Rough figures, taken from calculations and perturbed at random

monoclinic HfO2, single F interstitial immediately neighbouring one Ti atom in place of a host Hf atom
functional: approximate HSE06
remark: the host may rearrange around Ti_Hf–F_i(0); Ti_Hf–F_i can rearrange into a lower defect
thermodynamic charge transition level (0/-1) from the valence band: 1.12 eV

alpha-Al2O3, C at an Al site
functional: approximate HSE06
0/-1 level relative to the VBM: 4.74 eV

3C-SiC (space group F-43m), 1NN complex of C on the Si sublattice with B at a site normally held by Si
functional: approximate HSE06
binding energy for B_Si(-1) + C_Si(0) → B_Si–C_Si(-1): -0.16 eV

low quartz (SiO2), nearest-neighbour configuration of Ga occupying one Si site and a single Sn atom replacing Si
functional: approximate HSE06
remark: some electrons of Ga_Si–Sn_Si(-2) may be the host's own
thermodynamic -1/-2 level above the valence band: 7 eV

monoclinic ZrO2, Sc on Zr's site next to interstitial H
functional: approximate HSE06
neutral complex dissociation energy: 4.9 eV

2H-AlN, S on the N site beside Mg on the Al site
functional: approximate HSE06
binding energy in the neutral charge state: 5.38 eV

wurtzite GaN, Sn on Ga's site next to interstitial H
functional: approximate HSE06
stabilization energy of the pair in Sn_Ga(+1) + H_i(+1) → Sn_Ga–H_i(+2): -0.55 eV

diamond cubic Si (space group Fd-3m), first-neighbour pair formed by one H atom in an interstitial position and the Zn_Si substitutional defect
functional: approximate HSE06
binding energy (positive if they attract) (Zn_Si(-2) + H_i(+1) → Zn_Si–H_i(-1)): 1.77 eV